# Values estimated by a neural network for possibly hypothetical materials (not simulated directly)

When R-3c Al2O3(01-12) on Ia-3 Lu2O3(110) is calculated with ML-r²SCAN+rVV10 with HSE06 band edges, the conduction band offset ΔEc (positive if lower in Lu₂O₃) is 2.07 eV. We ran ML-r²SCAN on TmTiNi [I4/mmm] and found that its absorption cross section per particle volume (C_abs/V) for a small sphere immersed in water, 700 to 1350 nm is 5.42 μm²/μm³. We ran ML-r²SCAN on Fe3GaC [R-3m] and found that its largest principal value of ωp is 1.95 eV. When Mg2CuPaO6 [I4/m] is calculated with ML-r²SCAN, the energy separation to the next conduction band of the same spin is 0.14 eV.